Estimated by a model fitted to DFT

| Crystal | Space group | System | Functional | Remark | Result |
|---|---|---|---|---|---|
| 2H-WSe$_{2}$ | - | Cr$_{i}$-Nb$_{W}$ | ML-estimated HSE06 | - | binding energy E$_{b}$ (positive if bound) for Nb$_{W}^{-}$ + Cr$_{i}^{2+}$ ⇌ (Nb$_{W}$–Cr$_{i}$)$^{+}$ 1 eV |
| HfZrO$_{4}$ | Pc, No. 7 | La$_{Zr}$-Hf$_{Zr}$, compositionally ordered alloy | ML-predicted HSE06 | shallow levels aren't counted | E$_{CBM}$ - E(0/-) 4.83 eV |
| corundum (Al$_{2}$O$_{3}$) | - | Cu$_{i}$-Nb$_{Al}$ | ML-predicted HSE06 | shallow levels aren't counted | E(4+/3+) - E$_{VBM}$ 1.93 eV |
| rutile TiO$_{2}$ | - | Cu$_{i}$-Cu$_{i}$ | ML-estimated HSE06 | shallow levels aren't counted | E(5+/4+) - E$_{VBM}$ 0.16 eV |
| ZnSe | F-43m | Co migration by the interstitial mechanism, zinc-blende, charge +3 | surrogate r2SCAN | - | migration barrier 1.03 eV |
| 4H-SiC | - | migration of the Fe interstitial, q=+1 | ML-r2SCAN | - | migration barrier 2.27 eV |
| bixbyite In2O3 | Ia-3 | Al on In's site next to Na on In's site | ML-predicted HSE06 | shallow levels aren't counted | E(+/0) - E$_{VBM}$ 0.62 eV |
| monoclinic ZrO$_{2}$ | - | Cl$_{i}$-Sc$_{Zr}$ | estimated HSE06 | - | binding energy E$_{b}$ (positive if bound) for Fermi level at the host's own trapped hole's level 0.78 eV |
| zircon-type HfSiO$_{4}$ | - | migration of the P interstitial, q=+3 | ML-r2SCAN | - | migration barrier 1.84 eV |
| InGaZnO$_{4}$ | P2/m, No. 10 | Sn$_{In}$-Fe$_{Zn}$, compositionally ordered alloy | surrogate HSE06 | shallow levels aren't counted | E(2+/+) - E$_{VBM}$ 1.81 eV |
| beta-Ga$_{2}$O$_{3}$ | - | C$_{i}$-Mg$_{Ga}$ | ML-predicted HSE06 | shallow levels aren't counted | E$_{CBM}$ - E(2+/+) 3.82 eV |
| zinc blende InP | F-43m, No. 216 | V$_{In}$-Ga$_{P}$ | surrogate HSE06 | shallow levels aren't counted | E(2+/+) - E$_{VBM}$ 0.28 eV |
| Ge | Fd-3m | Fe migration by the interstitial mechanism, diamond-cubic, charge +3 | estimated r2SCAN | - | migration barrier 0.64 eV |
| CuAu-I ordered InGaAs$_{2}$ | - | Zr$_{In}$-Te$_{As}$, compositionally ordered alloy | surrogate HSE06 | - | binding energy E$_{b}$ (positive if bound) for Fermi energy at the valence band edge -0.35 eV |
| HfO2 | Pca21 | Sc on Hf's site next to interstitial Fe | ML-HSE06 | - | binding energy E$_{b}$ (positive if bound) for Sc$_{Hf}^{-}$ + Fe$_{i}^{3+}$ ⇌ (Sc$_{Hf}$–Fe$_{i}$)$^{2+}$ 0.96 eV |
| cubic diamond (C) | - | F$_{i}$-Be$_{C}$ | ML-estimated HSE06 | - | binding energy E$_{b}$ (positive if bound) for Fermi energy at the valence band edge 3.48 eV |
| Cu2O | Pn-3m | In on Cu's site next to Ni on Cu's site | surrogate HSE06 | - | binding energy E$_{b}$ (positive if bound) for In$_{Cu}^{0}$ + Ni$_{Cu}^{-}$ ⇌ (In$_{Cu}$–Ni$_{Cu}$)$^{-}$ 0.06 eV |
| 3C-GaP | - | Zn$_{Ga}$-Ta$_{Ga}$ | ML-estimated HSE06 | shallow levels aren't counted | E(+/0) - E$_{VBM}$ 1.13 eV |
| fcc Cu | - | V$_{Cu}$-mediated Fe$_{Cu}$ diffusion | estimated r2SCAN | - | migration barrier 0.84 eV |
| diamond cubic Si | Fd-3m, No. 227 | Fe$_{i}$-As$_{Si}$ | ML-estimated HSE06 | - | binding energy E$_{b}$ (positive if bound) for As$_{Si}^{+}$ + Fe$_{i}^{0}$ + e⁻ ⇌ (As$_{Si}$–Fe$_{i}$)$^{0}$ 0.09 eV |
| alpha-quartz SiO$_{2}$ | P3$_{2}$21, No. 154 | K$_{i}$-V$_{O}$ | ML-estimated HSE06 | shallow levels aren't counted | E(0/-) - E$_{VBM}$ 6.39 eV |
| alpha-GaN | - | N$_{i}$-Ga$_{i}$ | surrogate HSE06 | - | binding energy E$_{b}$ (positive if bound) for Fermi energy at the valence band edge -1.3 eV |
| β-Si$_{3}$N$_{4}$ | P6$_{3}$/m, No. 176 | Zn$_{Si}$-Mg$_{Si}$ | estimated HSE06 | - | binding energy E$_{b}$ (positive if bound) for Mg$_{Si}^{2-}$ + Zn$_{Si}^{-}$ ⇌ (Mg$_{Si}$–Zn$_{Si}$)$^{3-}$ -0.68 eV |
| Si2N2O | Cmc21 | C on O's site next to I on N's site | ML-predicted HSE06 | - | binding energy E$_{b}$ (positive if bound) for C$_{O}^{2-}$ + I$_{N}^{0}$ ⇌ (C$_{O}$–I$_{N}$)$^{2-}$ 1 eV |